CaFe$_2$Na$_3$O$_{12}$Sb$_3$ (C2/c) | ML-r2SCAN+U | ΔE$_f$ -1.93 eV per atom
Ba$_{0.5}$Pb$_{0.5}$Ti$_{0.5}$Ge$_{0.5}$O$_3$/SrZr$_{0.75}$Hf$_{0.25}$O$_3$ interface (substrate: PrScO$_3$(001)) | an ML model of a dielectric-dependent hybrid + SOC (remark: this method failed a lab check) | valence band step from SrZr$_{0.75}$Hf$_{0.25}$O$_3$ to Ba$_{0.5}$Pb$_{0.5}$Ti$_{0.5}$Ge$_{0.5}$O$_3$ 1.05 eV
Nb2MnTe4Se2 (P3m1) | ML-r2SCAN+rVV10 | plasma frequency 1.52 eV
C$_7$H$_7$N$_3$ (Pca2$_1$) | ML-r2SCAN+rVV10 | modulus of elasticity in shear 5.1 GPa
V3B2 on GaN(000-1) | ML-r2SCAN with HSE06 band edges (remark: this method failed a lab check) | n-type Schottky barrier height 0.73 eV
FeSe$_2$ in bilayer form | ML-r2SCAN+rVV10 (remark: this method failed a lab check) | separation energy per unit area 0.422 J/m^2
Cs$_2$MnSe$_4$Sn (Fddd), at T = 300 K | ML-r2SCAN+rVV10 | lattice contribution to thermal conductivity in the isotopically pure limit 0.51 W m⁻¹ K⁻¹
La$_{0.5}$Bi$_{0.5}$Ga$_{0.5}$Y$_{0.5}$O$_3$/AgTa$_{0.25}$Sb$_{0.75}$O$_3$ interface (substrate: La$_{0.5}$Bi$_{0.5}$InO$_3$(001)) | an ML model of a dielectric-dependent hybrid + SOC (remark: this method failed a lab check) | conduction band step from La$_{0.5}$Bi$_{0.5}$Ga$_{0.5}$Y$_{0.5}$O$_3$ to AgTa$_{0.25}$Sb$_{0.75}$O$_3$ -2.15 eV